Calculated results with some random noise added

According to approximate hybrid DFT (HSE06), the (H$_{i}$–O$_{N}$) defect complex in hexagonal boron nitride has a pair binding energy (energy released on pairing) for (O$_{N}$-H$_{i}$)$^{+1}$ formed from O$_{N}^{+1}$ + H$_{i}^{0}$ of 0.26 eV. According to approximate hybrid DFT (HSE06), C on O's site next to W on Hf's site in monoclinic HfO2 [P21/c] (remark: C_O–W_Hf can rearrange into a lower defect) has a pair binding energy (energy released on pairing) for (C$_{O}$-W$_{Hf}$)$^{-3}$ formed from C$_{O}^{-2}$ + W$_{Hf}^{-1}$ of -0.19 eV.